Estimated by a model fitted to DFT

| Crystal | Method | Remark | Result |
|---|---|---|---|
| V(110)/CaO(001) stack | ML-r²SCAN+rVV10 | this method failed a lab check: a work of adhesion's change between two substrates | work of interfacial separation per unit area 1.22 J/m2 |
| Os(0001)/ZrC(110) stack | ML-r²SCAN+rVV10 | this method has passed no lab check, and failed one on pairs that react | work of interfacial separation per unit area 4.8 J/m2 |
| K(111)/Ca(111) interface | ML-r²SCAN+rVV10 | - | interface separation energy 0.47 J/m2 |
| Ca2Ge(001)/BaS3(001) interface | ML-r²SCAN+rVV10 | - | interface separation energy 1.75 J/m2 |
| P4/mmm MnPd(101) on Pnnm Pd2B(101) | ML-r²SCAN+rVV10 | - | interface separation energy 3 J/m2 |
| Pm-3m ErMg(100) on P63/mmc Ta2GaC(0001) | ML-r²SCAN+rVV10 | - | interface separation energy 3.4 J/m2 |
| WC(11-20)/KI(100) interface | ML-r²SCAN+rVV10 | this method failed a lab check: work of separation | interface separation energy 0.75 J/m2 |
| I41/amd YPO4(110) on Pnma Ca2Ge(100) | ML-r²SCAN+rVV10 | - | interface separation energy 0.68 J/m2 |